Estimated by a model fitted to DFT

| Compound | Method | Remark | Interfacial work of separation [J m⁻²] |
|---|---|---|---|
| hexagonal LaGa₂(101̄2) on cubic AlSb(100) | ML-predicted r2SCAN+rVV10 | this method failed a lab check: work of separation | 1.7 |
| orthorhombic CaAg(010) on CsCl-type YbPd(111) | ML-predicted r2SCAN+rVV10 | - | 2.1 |
| Rh(001) coating on ZrSi(210) | ML-predicted r2SCAN+rVV10 | this method has passed no lab check, and failed one on pairs that react | 5 |
| cubic Laves phase NdPt₂(111) on cubic Laves phase ZrW₂(111) | ML-predicted r2SCAN+rVV10 | - | 5 |